Estimated by a model fitted to DFT

A complex of zirconium in place of one silicon atom and a chlorine interstitial in Si2N2O (Cmc21) was studied in ML-estimated HSE06, where its reaction energy gain for Zr_Si(0) + Cl_i(+1) → Zr_Si–Cl_i(+1) equals 0.82 eV. Within surrogate HSE06, As on In's site next to Cd on In's site in cubic InP (F-43m) is found to have a E_B (neutral) of 1.28 eV. Within ML-estimated HSE06, the La_Ga-O_N pair in wurtzite GaN is found to have a neutral-state association energy of 0.56 eV. Within ML-predicted hybrid DFT (HSE06), a complex of germanium-site yttrium and vanadium at an interstitial site in α-quartz germanium dioxide (P3121) is found to have a complex binding energy for E_F at the CBM (positive = bound) of 0.44 eV. Within ML-predicted HSE06, the Mg_C substitutional defect paired with one N atom in an interstitial position at nearest-neighbour distance in C (Fd-3m) is found to have a binding energy (positive if they attract) (Mg_C(-1) + N_i(0) → Mg_C–N_i(-1)) of 3.52 eV. Within ML-predicted HSE06, a S_Si substitution paired with a Mn atom at an interstitial site in diamond cubic Si (Fd-3m) is found to have a neutral complex dissociation energy of 1.5 eV. The 1NN complex of Cd substituting for Si with one C atom in place of a host Si atom in beta-Si3N4 (P63/m) was studied in ML-predicted HSE06, where its energy lowering upon pairing, C_Si(0) + Cd_Si(-2) → C_Si–Cd_Si(-2) equals 0.75 eV. The Ba_C-V_C pair in 4H-SiC (P63mc) was studied in estimated HSE06, where its association energy for Ba_C(0) + v_C(+1) → Ba_C–v_C(+1) equals 3.8 eV. I on O's site next to interstitial O in β-Ga2O3 was studied in estimated HSE06, where its binding energy, neutral complex from neutral partners equals 1.63 eV. Cl at a site normally held by S with a single N interstitial as its nearest neighbour in 2H-MoS2 (P63/mmc) was studied in ML-estimated HSE06, where its binding energy for Cl_S(+1) + N_i(+1) → Cl_S–N_i(+2) equals -0.24 eV. Sn on Hf's site next to Te on O's site in monoclinic HfO2 was studied in estimated HSE06, where its binding energy (Fermi level at mid-gap) equals 0.78 eV. Within ML-HSE06, Pd at a site normally held by Ge as a nearest neighbour of one Ge atom in an interstitial position in α-Ge is found to have a complex binding energy, Pd_Ge(0) + Ge_i(0) → Pd_Ge–Ge_i(0) of 2.01 eV. Within ML-predicted HSE06, the Ni interstitial with a vacancy left by a missing Te atom as its nearest neighbour in zinc-blende CdTe is found to have a binding energy with pair and constituents neutral of 0.58 eV. Re on Hf's site next to a vacancy of O in Hf0.5Zr0.5O2 in hafnia's polar orthorhombic form, with Hf and Zr in alternate (001) planes was studied in estimated HSE06, where its binding energy (positive if they attract) (between neutral defects) equals 0.82 eV. Within ML-estimated HSE06, Y on Sn's site next to interstitial C in tetragonal rutile SnO2 is found to have an energy gain upon Y_Sn(-1) + C_i(+2) → Y_Sn–C_i(+1) of 1.42 eV. Within estimated HSE06, substitutional B on the Si site adjacent to one Si atom in place of a host O atom in alpha-quartz SiO2 (P3221) is found to have a binding energy for B_Si(0) + Si_O(+3) → B_Si–Si_O(+3) of 5.45 eV. P on the N site next to a Zr_Al substitution in wurtzite AlN was studied in surrogate HSE06, where its binding energy in the neutral charge state equals 0.28 eV. A complex of a single Cl atom replacing S and a single Ga atom replacing W at nearest-neighbour separation in 2H-WS2 (P63/mmc) was studied in ML-predicted HSE06, where its binding energy (positive if they attract) (Cl_S(+1) + Ga_W(-2) → Cl_S–Ga_W(-1)) equals 1.62 eV. Within ML-HSE06, Ca substituting for Zr next to an extra, interstitial C atom in baddeleyite (ZrO2) is found to have a binding energy (positive if they attract) (Ca_Zr(-2) + C_i(+4) → Ca_Zr–C_i(+2)) of 2.45 eV. Within surrogate HSE06, Au substituting for Ge paired with Se in place of one Ge atom in zinc-blende SiGe (an ordered alloy) is found to have a defect-pair binding energy for Au_Ge(-1) + Se_Ge(+1) → Au_Ge–Se_Ge(0) of 1.19 eV. Within ML-HSE06, P substituting for Ga and a vacancy on the Ga sublattice on neighbouring sites in CuAu-I ordered InGaAs2 (an ordered alloy) is found to have a binding energy for all-neutral constituents of 2.01 eV. Cd on Al's site next to Si on Al's site in α-Al2O3 was studied in surrogate HSE06, where its association energy for Cd_Al(+1) + Si_Al(+1) → Cd_Al–Si_Al(+2) equals -0.13 eV. P occupying one Sr site with Nb at a site normally held by Sr as its nearest neighbour in tetragonal SrTiO3 was studied in estimated HSE06, where its binding energy of the complex formed via Nb_Sr(+1) + P_Sr(-1) → Nb_Sr–P_Sr(0) equals 0.59 eV. C on Sc's site next to a vacancy of Sc in cubic Sc2O3 was studied in ML-predicted HSE06, where its neutral-state association energy equals 4.37 eV. Within ML-HSE06, interstitial Ni as a nearest neighbour of Ba occupying one Y site in bixbyite Y2O3 is found to have a binding energy for E_F pinned at mid-gap of 0.48 eV. A Li atom occupying a La site next to N on the O site in hexagonal La2O3 was studied in estimated HSE06, where its fixed-charge binding energy (q = +2) equals 2.62 eV.